Surrogate-model predictions (not calculations)

When YRuO4 [P2_1/c] is calculated with ML-HSE06, on the structure from r²SCAN, the electronic dielectric constant is 7.12.